The numbers that follow are not calculations or measurements: all are machine-learned estimates of what the specified method would give. Some random noise has been added.

The neutral binding energy (referenced to the two isolated neutral defects, positive if pairing is favoured) that ML-estimated HSE06 assigns to the nearest-neighbour pair of substitutional N on the Se site and a single Li atom replacing Mo in monolayer MoSe2 is 1.1 eV.
Modelling substitutional C on the N site and one Zn atom in place of a host N atom on neighbouring sites in Si2N2O with ML-estimated HSE06, one finds that the binding energy (separated minus paired, all defects neutral) is 1.6 eV.
For substitutional Sn at the interface between Co and Si(001) (remark: an idealized interface), ML-estimated r2SCAN gives the interface segregation energy as about -1.2 eV.
Modelling the interface between NiAl(110) and NiSi2(110) (fluorite structure) containing Cr impurities at 8.8e14 cm⁻² (remark: this method has passed no lab check, and failed one on pairs that react) with ML-estimated r2SCAN+rVV10, one finds that the relaxed separation energy per unit area is about 2.88 J/m².
The defect binding energy (pair and separate parts all uncharged, positive means bound) obtained with ML-estimated HSE06 for one Ag atom in an interstitial position as a nearest neighbour of Sc at a site normally held by Si in SiGe is 1.4 eV.
Going by ML-estimated r2SCAN, the best-site segregation energy (interface minus semiconductor interior) for the Cl interstitial at the boundary between Si(001) and a film of Co (hcp) (remark: an idealized interface) should be -3.28 eV.
Evaluating the segregation energy (dopant energy at the best interface site minus that inside the semiconductor) for an interstitial Na atom at the Ge(001) face beneath a layer of C49-TiSi2 (C49) (remark: an idealized interface) with ML-estimated r2SCAN gives -1.6 eV.
